Provenance: each value below was estimated by a machine-learned model emulating the named method, and none was calculated or measured. Some random noise has been added.

What does ML-predicted HSE06 hybrid DFT give for the binding energy of the complex (neutral pair from neutral constituents, > 0 is attractive) of Nb on Si's site next to interstitial Li in diamond cubic Si (Fd-3m)? 0.8 eV.
For Zn on Ge's site next to Zr on Si's site in zinc-blende SiGe (F-43m, an ordered alloy), the ML-predicted HSE06 hybrid DFT binding energy (positive if they attract) (between neutral defects) is about 1.1 eV.
Note that the ML-predicted HSE06 hybrid DFT pair binding energy (neutral pair from neutral constituents, energy cost of separating the pair) for Ge-site Bi adjacent to Ge-site C (BiGe–CGe) in zinc-blende Si0.5Ge0.5 (alloy with ordered site occupancy) is about 0.4 eV.
Checked the ML-predicted HSE06 hybrid DFT E_bind (positive = bound) for neutral defects for Br on Si's site next to S on Si's site in diamond cubic Si (Fd-3m) and got 2.4 eV.
Property: stepwise interstitial binding energy; system: a vacant site bordered by two Mg in substitutional positions in diamond-cubic germanium with an interstitial Ag atom attached (remark: all defects neutral); ML-predicted HSE06 hybrid DFT value: 2.55 eV.
Evaluating the Eb for neutral defects (energy released on pairing) for interstitial F next to interstitial Ta in zinc-blende SiGe (F-43m, an ordered alloy) with ML-predicted HSE06 hybrid DFT gives 1.28 eV.
The binding energy (positive if they attract) (between neutral defects) that ML-predicted HSE06 hybrid DFT assigns to the Y–Ta complex (YGe–TaSi) in zinc-blende SiGe (ordered mixed crystal) is 3.99 eV.
The value we adopt for the ML-predicted HSE06 hybrid DFT overall binding energy of the C3TeV complex in silicon-I (remark: all defects neutral) is 5.0 eV.
We report the ML-predicted HSE06 hybrid DFT association energy for neutral pair from neutral constituents (> 0 is attractive) for a complex of a C dopant on a Si site and a Fe dopant on a Ge site in zinc-blende Si$_{0.5}$Ge$_{0.5}$ (atomically ordered alloy) as 0.85 eV.
ML-predicted HSE06 hybrid DFT | the Ni_{Ge}–Pt_{Ge} complex in zinc-blende Si0.5Ge0.5 (modeled as an ordered alloy) | binding energy (positive if they attract) (between neutral defects) | 0.13 eV
Within ML-predicted HSE06 hybrid DFT, the binding energy (positive if they attract) (between neutral defects) for the Zr_Ge–C_Ge center in diamond-cubic Ge (Fd-3m) comes to about 1.3 eV.
With ML-predicted HSE06 hybrid DFT, the stepwise interstitial binding energy for Ni at an interstitial site attached to a cluster of four B substituted next to a vacancy in Si-I (remark: all defects neutral) is about 1.7 eV.
Checked the ML-predicted HSE06 hybrid DFT cumulative binding energy for the vacancy-dopant cluster Si3GaV in Ge (remark: all defects neutral) and got 0.96 eV.
Q: What is the ML-predicted HSE06 hybrid DFT binding energy for neutral defects (positive if bound) for F on Ge's site next to interstitial N in zinc-blende SiGe (F-43m, an ordered alloy)? A: 3.9 eV.
Method: ML-predicted HSE06 hybrid DFT; property: E_bind (energy cost of separating the pair) for neutral pair from neutral constituents; structure: B on Ge's site next to W on Ge's site in diamond-cubic Ge (Fd-3m); value: 0.4 eV.
The table lists the ML-predicted HSE06 hybrid DFT pair binding energy for neutral defects (energy cost of separating the pair) for a Cl–Fe defect pair (Cl(i)–Fe(i)) in diamond-cubic germanium (Fd-3m, No. 227) as about 1.09 eV.
As for substitutional B neighboring substitutional Au in diamond-cubic germanium, the binding energy (neutral defects, isolated defects minus complex) with ML-predicted HSE06 hybrid DFT comes out at 0.1 eV.
